Surrogate-model predictions

Q: What does ML-estimated r²SCAN+rVV10 give for P6/mmm NbB2(0001) on I4/mcm CuAl2(110)?
A: The separation work is 4 J/m^2.

Task: estimate the ML-estimated r²SCAN+rVV10 result for Sr3GeO(010) on NiSi3P4(100).
Answer: separation work 1.42 J/m^2

Task: estimate the ML-estimated r²SCAN+rVV10 result for ditungsten boride (001) on orthorhombic perovskite barium titanate (100) (remark: this method failed a lab check: work of separation).
Answer: separation work 4 J/m^2

Task: estimate the ML-estimated r²SCAN+rVV10 result for aluminum(100) on copper(II) sulfide (0001).
Answer: separation work 1.58 J/m^2

Task: estimate the ML-estimated r²SCAN+rVV10 result for hafnium pentatelluride (010) on chromium monoboride (111).
Answer: separation work 0.8 J/m^2

Task: estimate the ML-estimated r²SCAN+rVV10 result for nickel antimonide (10-10) on lanthanum monosulfide (100).
Answer: separation work 1.29 J/m^2

Task: estimate the ML-estimated r²SCAN+rVV10 result for copper(110) on pentatitanium trisilicide (0001).
Answer: separation work 3.66 J/m^2

Q: What does ML-estimated r²SCAN+rVV10 give for a scandium(0001)/scandium nitride (001) stack (remark: this method failed its lab check)?
A: The ideal work of separation (W_sep) is 1.96 J/m^2.

Q: What does ML-estimated r²SCAN+rVV10 give for ZrRh3(111) on pentatungsten trisilicide (101)?
A: The separation work is 4.78 J/m^2.

Q: What does ML-estimated r²SCAN+rVV10 give for body-centered cubic tungsten(110) on CsCuO(100) (remark: this method failed a lab check: work of separation)?
A: The separation work is 1.33 J/m^2.

Task: estimate the ML-estimated r²SCAN+rVV10 result for niobium iron antimonide (110) on calcium metaantimonate (10-11).
Answer: separation work 2.11 J/m^2

Task: estimate the ML-estimated r²SCAN+rVV10 result for P3121 GeO2(10-10) on R-3c InF3(01-12).
Answer: separation work 2.46 J/m^2